Surrogate-model predictions

With ML-estimated HSE06, we obtain for a complex of C in place of one Ga atom and a Mn atom at an interstitial site in wurtzite GaN a binding energy (positive if they attract) (C_Ga(+1) + Mn_i(0) → C_Ga–Mn_i(+1)) of 1.76 eV.
Calculations on Li on Hf's site next to N on O's site in o-HfO2 (Pca21) with surrogate HSE06 yield a pair binding energy at total charge -1 of 2.26 eV.